Compound, Symmetry, Case, Functional, Remark, Result
AgTaO3, P-1, "neutral O vacancy, O-rich", ML-r2SCAN meta-GGA, -, E_form 4.08 eV
OsSn, No. 198, -, ML-r2SCAN meta-GGA, -, predicted band gap Eg 0.28 eV
LiCrV(PO4)2(OH)2, No. 1, -, ML-r2SCAN+U, -, E_form -2.26 eV/atom
La3GaBi4P6Se24, No. 1, -, ML-r2SCAN+rVV10, -, incompressibility 27.0 GPa
diamond(110) covered by Re, -, -, ML-r2SCAN with HSE06 band edges, this method failed a lab check, φBn 4.42 eV
Ti7GeO16, No. 7, -, ML-r2SCAN meta-GGA, -, predicted band gap Eg 2.70 eV
"glassy H-C-Si (43 at.% C and 13 at.% Si, balance H, 2.269 g/cc)", -, -, ML-r2SCAN+rVV10, a learned potential made the glass, ΔEf 0.13 eV/atom
Fm-3m Cu(100) on P-6m2 InSe(0001), -, -, ML-r2SCAN+rVV10, this method failed a lab check, work of separation W_sep 0.81 J m-2
Mg2MnNb3O12, C2/m, -, ML-r2SCAN+U, -, conduction-band effective mass 5.4 m₀
Pt3Pb14Au3 (010) surface, No. 15, -, ML-r2SCAN meta-GGA, -, E_vac − EF 3.94 eV
V2CoIr5 (110) surface, No. 55, -, ML-r2SCAN meta-GGA, -, E_vac − EF 4.63 eV
AuGaS2, No. 9, -, ML-r2SCAN meta-GGA, -, shear modulus of elasticity 17.2 GPa